Estimated by a model fitted to DFT

When BaSb$_2$O$_6$(11-20) (P-31m) covered by FeF$_2$(101) (P4$_2$/mnm) is calculated with estimated r²SCAN+rVV10, the work of separation per unit area is 0.99 J m-2.